Estimates from a network trained on simulations for possibly hypothetical materials (not calculations)

formula; symmetry; case; method; remark; energy of formation for net charge +1 with the electron chemical potential at the VBM [eV]
CdCu₂S₂SiTe₂; Fmm2; Hᵢ, in the growth that favours it most; ML-r2SCAN with HSE06 band edges; further charges may be stable; 1.18
SrPbO2; P2/c; N on O's site, in the growth that favours it most; ML-r2SCAN with HSE06 band edges; further charges may be stable; 2.77
melilite-type Ba₂Ge₂MgO₇; -; H(O), in the growth that favours it most; ML-r2SCAN with HSE06 band edges; further charges may be stable; -1.78
silicon nitride; P31c; Ga(N), in the growth that favours it most; ML-r2SCAN with HSE06 band edges; further charges may be stable; 3.04
BaO₃Zn₂; Immm; Hᵢ, in the growth that favours it most; ML-r2SCAN with HSE06 band edges; further charges may be stable; -0.84
BaNbTaO6; P-31c; C on O's site, in the growth that favours it most; ML-r2SCAN with HSE06 band edges; further charges may be stable; 1.41
BeCd₃Se₄; P4̄3m; Al(Be), in the growth that favours it most; ML-r2SCAN+rVV10 with HSE06 band edges; further charges may be stable; -1.74
Ba2TmNbO6; Fm-3m; K on Ba's site, in the growth that favours it most; ML-r2SCAN with HSE06 band edges; further charges may be stable; 0.96
ordered ZnSe₀.₂₅S₀.₇₅; R3m; Hf(Zn), in the growth that favours it most; ML-r2SCAN with HSE06 band edges; further charges may be stable; 0.96
ordered Mg₀.₅Zn₀.₅Se; R3m; Ir(Mg), in the growth that favours it most; ML-r2SCAN+rVV10 with HSE06 band edges; further charges may be stable; 0.71
B₂BaO₆Sn; R3̄c; Hᵢ, in the growth that favours it most; ML-r2SCAN with HSE06 band edges; further charges may be stable; -1.79
AlBa₄NbO₈; P2₁/c; Ti(Nb), in the growth that favours it most; ML-r2SCAN with HSE06 band edges; further charges may be stable; -0.28